The following values are all machine-learning estimates of the named functional's results, rather than calculations or measurements. Some random noise has been added.

The entry for a vacancy of La next to Nb on Al's site in rhombohedral LaAlO3 (R-3c) records the estimated HSE06 hybrid DFT binding energy (positive if they attract) (between neutral defects) as about 5.39 eV.
Evaluating the binding energy (neutral defects, energy released on pairing) for a Ti-on-Hf substitution next to Cu at an interstitial site in tetragonal hafnium silicate (HfSiO$_{4}$) (I4$_{1}$/amd, No. 141) with estimated HSE06 hybrid DFT gives 1.7 eV.
Result for the molybdenum adatom and the vanadium adatom in adjacent positions in the MoSe2 monolayer lattice, estimated HSE06 hybrid DFT level, pair dissociation energy (energy needed to split the neutral pair into isolated neutral defects): 2.0 eV.
Our estimated HSE06 hybrid DFT estimate of the pair binding energy (positive = bound) for neutral pair from neutral constituents for Cl(As)-Ptᵢ in GaAs (gallium arsenide) is 1.08 eV.
The entry for the palladium-on-Te substitution directly beside beryllium on the Te sublattice in MoTe2 monolayer records the estimated HSE06 hybrid DFT pair dissociation energy (energy needed to split the neutral pair into isolated neutral defects) as about 0.62 eV.
Q: What is the estimated HSE06 hybrid DFT binding energy for neutral pair from neutral constituents (positive means attraction) for the Ti_Al–W_Al pair in AlN? A: 0.6 eV.
Checked the estimated HSE06 hybrid DFT E_b (positive = bound) for neutral defects for In on Ga's site next to interstitial Ni in zinc-blende GaAs (F-43m) and got 0.3 eV.
The short answer is that the estimated HSE06 hybrid DFT binding energy (positive if they attract) (between neutral defects) for a chlorine–sulfur defect pair (Cl_As–S_i) in cubic gallium arsenide is 2.0 eV.
The association energy (neutral pair from neutral constituents, > 0 is attractive) that estimated HSE06 hybrid DFT assigns to Cu on Sr's site next to interstitial Ru in tetragonal SrTiO3 (I4/mcm) is 4.7 eV.
The estimated HSE06 hybrid DFT value of the binding energy (neutral defects, positive means attraction) for a Ti–Zn defect pair (Ti_i–Zn_Ga) in wurtzite gallium nitride is 4.1 eV.
What does estimated HSE06 hybrid DFT give for the pairing energy (isolated defects minus complex) for neutral defects of Cd at the Sc position neighboring an interstitial Pt atom in C-type Sc2O3? about 4.9 eV.
What does estimated HSE06 hybrid DFT give for the pair binding strength (energy by which the neutral pair lies below its separate neutral constituents) of an adsorbed nickel atom next to bismuth substituting for Te in MoTe2 monolayer? 1.60 eV.
In this work, the binding energy (positive if they attract) (between neutral defects) for the (N_i + C_N) complex in GaN at the estimated HSE06 hybrid DFT level is 2.82 eV.
For a pair made of Ba replacing Mo and the vanadium interstitial in molybdenite (moly disulfide) (P6₃/mmc), the estimated HSE06 hybrid DFT complex binding energy for neutral defects (isolated defects minus complex) is 2.39 eV.
The estimated HSE06 hybrid DFT binding energy (neutral pair from neutral constituents, positive if bound) for a N interstitial neighboring a Cl interstitial in MgO (magnesium oxide) is 1.88 eV.
At the estimated HSE06 hybrid DFT level, the binding energy (positive if they attract) (between neutral defects) for the v$_\text{Ti}$–As$_\text{O}$ pair in tetragonal STO is 7.41 eV.
The estimated HSE06 hybrid DFT result for the binding energy of the complex (energy cost of separating the pair) for neutral pair from neutral constituents of Zr_{i}-Au_{In} in bixbyite indium(III) oxide is 4.58 eV.
We consider a complex of a substitutional sodium impurity at the aluminum site and molybdenum in an interstitial position in rhombohedral LaAlO$_3$ (R$\bar{3}$c), for which the estimated HSE06 hybrid DFT E$_b$ (neutral pair from neutral constituents, isolated defects minus complex) is 5.3 eV.
